These calculated values have been blurred a little, so none is exact.

We report the approximate r2SCAN+rVV10 with HSE06 band edges hole barrier for ZrRh3(100) deposited on InN(10-10) (remark: this method failed a lab check: a barrier's change between two metals on one substrate) as 1.68 eV.
The predicted segregation energy (from the interior of GaAs) for substitutional Al on the Ga or In site at the In0.25Ga0.75As/GaAs(001) heterointerface (1.56×10¹⁴ per cm²), using approximate r²SCAN, is about 0.06 eV.
Approximate r2SCAN+rVV10 work of separation for the Au(111)/LiYF4(112) interface (remark: this method failed a lab check: a work of adhesion's change between two substrates): about 0.3 J/m².
In the case of diffusion of interstitial Ar in bulk 2H-MoS2 (neutral charge state) (remark: r2SCAN's barrier changed by -0.35 eV from the smaller supercell to the larger, so it may not be converged in the cell's size), the migration barrier (within the (0 0 1) plane) from approximate HSE06 is 1.33 eV.
Question: For a film of ScAl3(111) on ZrRh3(111), what is the work of separation in approximate r2SCAN+rVV10? Answer: 4.80 J/m².
The approximate r2SCAN+rVV10 with HSE06 band edges functional places the conduction offset (film less substrate) for the AlN(11-20)/trigonal SiO2(10-10) heterojunction at 0.31 eV.
Q: What is the approximate r²SCAN upper bound on the migration barrier (in all three dimensions) for Si migration by the interstitial mechanism in MoS2 (P63/mmc, bulk 2H, charge +2)? A: 3.78 eV.
For the binding energy (positive if they attract) (between neutral defects) of a complex of a F-on-C substitution and a Ti-on-Si substitution in 4H-SiC, approximate HSE06 yields about 1.3 eV.
Approximate r²SCAN predicts the upper bound on the migration barrier (in all three dimensions) for diffusion of interstitial Co in monoclinic HfO2 (2+ charge state, unpaired electrons: 1) (remark: If the spin changes on the way, to 3 unpaired electrons, the barrier in r2SCAN could be as low as 3.10 eV; If the spin changes on the way, to 3 unpaired electrons, the barrier in HSE06 could be as low as 2.89 eV) to be about 3.90 eV.
According to approximate r²SCAN, the segregation energy (from the interior of In0.5Ga0.5As) for substitutional Se on the As or P site at the In0.5Ga0.5As/InP(001) heterointerface (1.43×10¹⁴ per cm²) equals -0.02 eV.
For reference, the approximate r2SCAN+rVV10 with HSE06 band edges electron barrier from the lower sheet into the upper for monolayer GeH stacked on monolayer BiOBr is about 1.44 eV.
As for MoSTe on MoSeTe, the electron barrier from the lower sheet into the upper with approximate r2SCAN+rVV10 with HSE06 band edges comes out at about -0.13 eV.
Here the shift of the electron barrier for In for Si in plane 1 (site 1, with 1 Ge and 3 Si as neighbours) at a contact of amorphous Ti0.33(Si,Ge)0.67 on Si0.5Ge0.5, sample 3 is given by approximate r2SCAN (VASP, relaxed, spin orbit: False) as about 0.42 eV.
In approximate r²SCAN, the migration barrier (in all three dimensions) associated with diffusion of interstitial Hf in zinc-blende BN (4+ charge state) is 3.92 eV.
At the approximate HSE06 level, the metastable transition level above valence band (+5/+4) for C on O's site next to C on O's site in HfZrO4 (Pc, an ordered alloy) (remark: a level of C_O–C_O may be missing) is 0.86 eV.
At the approximate r²SCAN level, the segregation energy (from the interior of Ge) for Sb in place of Ge or Si at the interface of Si0.5Ge0.5 on Ge(001) (1.55×10¹⁴ per cm²) (remark: the alloy is an ordered stand-in) is about -0.2 eV.
